Rough figures, taken from calculations and perturbed at random

Q: What does approximate HSE06 hybrid DFT give for Nᵢ diffusion in zinc-blende GaSb (net charge 0, unpaired electrons: 1) (remark: The search reached its limit of time before it had tried every likely hop, so a lower path is likelier than usual; The final single points moved r2SCAN's barrier by +0.23 eV, so it depends on the k-points, or on which electronic state a run finds)?
A: The 3D migration barrier is 0.79 eV.

Task: estimate the approximate HSE06 hybrid DFT result for In on Si's site next to a vacancy of Si in diamond cubic Si (space group Fd-3m).
Answer: Eb (isolated defects minus complex) for In_Si⁰ + v_Si¹⁺ ⇌ (In_Si-v_Si)¹⁺ 2.93 eV

Q: What does approximate HSE06 hybrid DFT give for Si_Ge–N_O in alpha-quartz GeO₂ (space group P3₁21, #152)?
A: The Eb (isolated defects minus complex) for N_O⁰ + Si_Ge⁰ ⇌ (N_O-Si_Ge)⁰ is -0.44 eV.

Task: estimate the approximate HSE06 hybrid DFT result for O_C–Mg_Si in 4H-CSi.
Answer: (0/1+) charge transition level below the CBM 3.08 eV

Task: estimate the approximate HSE06 hybrid DFT result for v_N–Li_Ga in α-GaN.
Answer: Eb (isolated defects minus complex) for neutral defects 4.96 eV

Task: estimate the approximate HSE06 hybrid DFT result for N on O's site next to interstitial H in rhombohedral LaAlO3 (space group R-3c).
Answer: (4+/5+) charge transition level above the VBM 0.71 eV

Task: estimate the approximate HSE06 hybrid DFT result for Hf on Al's site next to Hf on Al's site in wurtzite AlN (space group P63mc).
Answer: Eb (isolated defects minus complex) for Fermi level at the valence band maximum -0.59 eV

Task: estimate the approximate HSE06 hybrid DFT result for Y_Hf–Nb_Hf in monoclinic HfO₂.
Answer: (2-/1-) charge transition level below the CBM 0.45 eV